Estimates, from a fitted model

# ML-estimated elastic constant C11 [GPa]; ML-estimated linear thermal expansion coefficient [×10⁻⁶ K⁻¹]
F2 | 6.3, 44.1
Mg0.9Mn0.1O2H2 | 140, 15.5
Cl2CsRb | 37, 42.3
Ce2ErGa2Ni2Zn | 110, 13.6
InPrSe (P-62m) | 100, 15.0
MoO | 360, 7.2
Ag2MnO5Sr2 | 160, 11.6